* Fe2B(001) contact on NdAlO3(10-14): ML-r²SCAN+rVV10 with HSE06 band edges (remark: this method failed a lab check; 4f levels left out) Schottky barrier to the conduction band 1.64 eV